Approximate values from a learned model for real and hypothetical materials (not first-principles results)

Zn$_2$Sn$_2$SbAs$_3$ in C2, No. 5, hydrogen interstitial defect ($\mathrm{H_{i}}$); ML-r2SCAN+rVV10, against HSE06's band edges; deepest defect level measured from the nearest band edge 0.13 eV
tritin tetraoxide (Sn$_3$O$_4$) in P2$_1$/c, No. 14, substitutional vanadium on the tin site; ML-r2SCAN+rVV10, against HSE06's band edges; deepest defect level measured from the nearest band edge 0.9 eV
SnCaSi2P4 in No. 82, interstitial palladium (Pd_i); ML-r2SCAN, against HSE06's band edges; deepest defect level measured from the nearest band edge 0.34 eV
Bi$_2$Ge$_3$O$_9$ in P6$_3$/m, No. 176, substitutional hafnium on the germanium site ($\mathrm{Hf_{Ge}}$); ML-r2SCAN, against HSE06's band edges; deepest defect level measured from the nearest band edge 0.8 eV